Machine-learned estimates follow: all values approximate what the named method would give, and none is a calculation or measurement. Some random noise has been added.

If surrogate r2SCAN is used for Au(001) on CuAl2-type Ni2B(112) with an amount of Zr equivalent to 1.20 ML trapped beneath the film (remark: not checked against measurements), the resulting work of separation (relaxed, with the impurity staying on whichever surface gives the lower energy) is 4.28 J/m2.
If surrogate HSE06 is used for Mn on the Si sublattice as a nearest neighbour of the Co interstitial in SiGe, the resulting neutral-state binding energy is 1.7 eV.
Property: dopant segregation energy (positive if the dopant prefers the semiconductor interior to every interface site); system: Li on Ge(001) with one Pt atom in an interstitial position at the interface (remark: an idealized interface); surrogate r2SCAN value: -1.60 eV.
[surrogate r2SCAN+rVV10] The work of separation (relaxed, with the impurity staying on whichever surface gives the lower energy) for C-ended WC(0001) (tungsten carbide structure) coated with Pd(111), with 11.4 atoms/nm² of H at the boundary (remark: this method has passed no lab check, and failed one on pairs that react) is about 1.1 J/m².
